crystal  symmetry  method  conduction-band spin-splitting coefficient α [eV Å]
triclinic RbTeS2  P1  ML-r²SCAN + spin-orbit coupling  0.5206
rhombohedral BaZnCr2O8 (barium zinc chromium oxide)  R-3  ML-r²SCAN + spin-orbit coupling  0.0000
Rb2ZnSnTe4  I-42m  ML-r²SCAN + spin-orbit coupling  0.1101
orthorhombic CsAgF4 (cesium silver fluoride)  Immm  ML-r²SCAN + spin-orbit coupling  0.0000
TaNbAg2O6  C2  ML-r²SCAN + spin-orbit coupling  0.1043
rhombohedral Ac2O3 (actinium oxide)  R-3  ML-r²SCAN + spin-orbit coupling  0.0000
monoclinic Cs3RbTl2I6 (cesium rubidium thallium iodide)  C2/m  ML-r²SCAN + spin-orbit coupling  0.0000
triclinic Sr2V2O7 (strontium vanadium oxide)  P-1  ML-r²SCAN + spin-orbit coupling  0.0000
monoclinic Li3CdB5O10  P2_1/c  ML-r²SCAN + spin-orbit coupling  0.0000
KTaCl6  C2/c  ML-r²SCAN + spin-orbit coupling  0.0000
C10H12IF3O6S  P21/m  ML-r²SCAN + spin-orbit coupling  0.0000
orthorhombic Cs3PaNb2Te3O18  Imma  ML-r²SCAN + spin-orbit coupling  0.0000
rhombohedral Sr3US6 (strontium uranium sulfide)  R-3c  ML-r²SCAN + spin-orbit coupling  0.0000
monoclinic Zn2InAlF8 (zinc indium aluminum fluoride)  P2/m  ML-r²SCAN + spin-orbit coupling  0.0000
monoclinic TcN4H6S4  Cm  ML-r²SCAN + spin-orbit coupling  0.1026
K6Li3Al2P5  P1  ML-r²SCAN + spin-orbit coupling  0.0578